Estimates from a network trained on simulations for materials that may not exist (not simulated directly):

When double perovskite Cs2KTbCl6 is calculated with ML-r2SCAN+rVV10 shifted to the HSE06 gap, the refractive index at 589 nm is 1.65.
When trigonal Ta(SO4)2Br (No. 164) is calculated with ML-r2SCAN shifted to the HSE06 gap + SOC, the refractive index at 589 nm is 1.90.
When monoclinic Ba4O3F2 (No. 12) is calculated with ML-r2SCAN shifted to the HSE06 gap, the refractive index at 589 nm is 1.80.
We ran ML-r2SCAN+rVV10 shifted to the HSE06 gap on cubic ZnMnCr4Te8 (No. 216) and found that its refractive index at 589 nm is 3.99.
When monoclinic Sr2VP3 (No. 15) is calculated with ML-r2SCAN shifted to the HSE06 gap, the refractive index at 589 nm is 3.56.
When monoclinic CsGeBiTe3 (No. 11) is calculated with ML-r2SCAN+rVV10 shifted to the HSE06 gap, the refractive index at 589 nm is 4.12.
When rhombohedral SrTiMn4P5O20 (No. 146) is calculated with ML-r2SCAN+U shifted to the HSE06 gap, the refractive index at 589 nm is 1.89.
We ran ML-r2SCAN shifted to the HSE06 gap on NaLi2Zn2SbO6 (C2/m) and found that its refractive index at 589 nm is 1.85.
We ran ML-r2SCAN+rVV10 shifted to the HSE06 gap on triclinic Bi2O2(TeO3) (No. 1) and found that its refractive index at 589 nm is 2.38.
We ran ML-r2SCAN+rVV10 shifted to the HSE06 gap on BiInSnGeTe6 (P-3) and found that its refractive index at 589 nm is 4.61.
We ran ML-r2SCAN shifted to the HSE06 gap on monoclinic ZnSn(PO4)2 (No. 12) and found that its refractive index at 589 nm is 1.74.
We ran ML-r2SCAN+rVV10 shifted to the HSE06 gap on triclinic C10Sc8N14Zn (No. 2) and found that its refractive index at 589 nm is 2.63.
When RbH2AsO3Se (Cm) is calculated with ML-r2SCAN shifted to the HSE06 gap, the refractive index at 589 nm is 1.80.
When monoclinic FrAlSe2 (No. 15) is calculated with ML-r2SCAN+rVV10 shifted to the HSE06 gap, the refractive index at 589 nm is 2.12.
We ran ML-r2SCAN shifted to the HSE06 gap on orthorhombic Na6CuF8 (No. 57) and found that its refractive index at 589 nm is 1.36.
When orthorhombic SbInSe3 (No. 40) is calculated with ML-r2SCAN shifted to the HSE06 gap + SOC, the refractive index at 589 nm is 4.23.
When tetragonal RbGa3 (No. 119) is calculated with ML-r2SCAN shifted to the HSE06 gap, the refractive index at 589 nm is 4.65.
We ran ML-r2SCAN shifted to the HSE06 gap on triclinic C5H4O3N2S2 (No. 2) and found that its refractive index at 589 nm is 2.01.
We ran ML-r2SCAN shifted to the HSE06 gap on rhombohedral ZnTcH6 (No. 148) and found that its refractive index at 589 nm is 2.36.
When C12H14Cl4NiO6 (P-1) is calculated with ML-r2SCAN+rVV10 shifted to the HSE06 gap, the refractive index at 589 nm is 1.74.
When AlCrMoO6 (P42nm) is calculated with ML-r2SCAN+U shifted to the HSE06 gap, the refractive index at 589 nm is 2.68.
We ran ML-r2SCAN shifted to the HSE06 gap on rhombohedral Gd3InBi2I4O7 (No. 166) and found that its refractive index at 589 nm is 2.43.
We ran ML-r2SCAN shifted to the HSE06 gap + SOC on trigonal KAgTeCl6 (No. 149) and found that its refractive index at 589 nm is 2.05.
We ran ML-r2SCAN shifted to the HSE06 gap on orthorhombic Ba2Na3Mg3H17Ir4 (No. 45) and found that its refractive index at 589 nm is 2.57.